ML estimates for real and hypothetical materials

the interface of In0.6875Ga0.3125As0.75P0.25 with InGaP (In fraction 0.6875), coherently strained to (001)-oriented Al0.1875Ga0.8125As was studied in ML-HSE06 with spin–orbit coupling (remark: this method failed a lab check), where its Ev(In0.6875Ga0.3125As0.75P0.25) - Ev(In0.6875Ga0.3125P) equals 0.51 eV.
Ba2Sr3O5 (P-1) was studied in ML-r2SCAN, where its E_f equals -2.86 eV atom⁻¹.
Within ML-r2SCAN, GdCo3As2 (P-4m2, tetragonal) is found to have an elastic shear modulus of 70 GPa.
Within ML-r²SCAN+rVV10, B-terminated W2B (001) covered by Pt3Sn (111) (remark: this method failed a lab check) is found to have an interface separation energy of 3.38 J m⁻².
AlF3 (10−10) covered by Sn (100) was studied in ML-r²SCAN+rVV10 with HSE06 band edges, where its Schottky barrier to the conduction band equals 1.94 eV.
Within ML-r²SCAN+rVV10, Ar (111) [Fm-3m]/HgCdO2 (100) [C2/m] (remark: this method failed a lab check) is found to have a work of separation per unit area of 0.17 J m⁻².
Within ML-r²SCAN with hybrid band edges, 4H-SiC with an amorphous Mg0.8Al0.2O1.1 overlayer (remark: a learned potential made the glass; this method failed a lab check) is found to have a ΔEc (Mg0.8Al0.2O1.1 relative to 4H-SiC) of 0.13 eV.
TiMo2Se2O4 (P3m1, trigonal) was studied in ML-r²SCAN+rVV10, where its E_f equals -1.94 eV atom⁻¹.
amorphous Si0.67Ge0.33OxNy (N/(N+O) = 0.29) was studied in ML-r²SCAN with HSE06's shift (remark: a learned potential made the glass; this method failed a lab check), where its predicted Tauc gap equals 4.52 eV.
Within ML-r²SCAN+rVV10, a dilute Sn solute in antimony (Sb) (R-3m, rhombohedral) is found to have a solution energy relative to the elemental solute of 0.05 eV.
Within ML-r2SCAN, Si (001) covered by Ni2Ga3 is found to have an interface energy of 0.96 J m⁻².
Within ML-r2SCAN, a (1 1 0)-oriented ordered MgSe0.75S0.25 surface (Pm-3m, cubic) is found to have a r²SCAN adsorption energy of H of 1.54 eV.